At the ML-r2SCAN+rVV10 level, glassy Nb$_{51}$As$_{49}$ (remark: a learned potential made the glass) shows a Young's modulus of 114 GPa.
According to ML-r2SCAN+rVV10, amorphous Ga39S35Te26 (remark: a learned potential made the glass) has a Young's modulus of 35.5 GPa.